Task: estimate the ML-r2SCAN meta-GGA result for Nb1 Ta2 V1 W1 (P2₁/m, no. 11).
Answer: incompressibility 206 GPa

Task: estimate the ML-r2SCAN meta-GGA result for Li10Mg4O9 (P42/nmc).
Answer: incompressibility 96 GPa